Predictions of a model fitted to DFT for materials that may not exist (not first-principles results):

orthorhombic MgRuB [Fdd2] by ML-r²SCAN => electrical resistivity at 300 K 52 μΩ cm
monoclinic Ag4Nb3Rb2As3O18 [C2] by ML-r²SCAN => electron effective mass 1.21 m_0
cubic Dy2MnO4 [Fd-3m] by ML-r²SCAN => direction-averaged coefficient of linear thermal expansion (CLTE) at 300 K 6.2 ×10⁻⁶ K⁻¹
triclinic PdHg2RbCsCl8 [P-1] by ML-r²SCAN+rVV10 => hole eff. mass 8.7 m_0
tetragonal AlGaAuCuSe4 [I-4], temperature: 300 by ML-r²SCAN => Tr(κ_L)/3 of the isotopically pure material at 300 K (BTE, r2SCAN functional) 0.65 W m-1 K-1
tetragonal Au3Pt(118) surface [I4/mmm] by ML-r²SCAN => work function Φ 5.28 eV
monoclinic MoLaN3 [C2/c] by ML-r²SCAN => estimated E_gap 2.43 eV
orthorhombic ZrHf3C4 [Cmmm] by ML-r²SCAN => bulk modulus B 244 GPa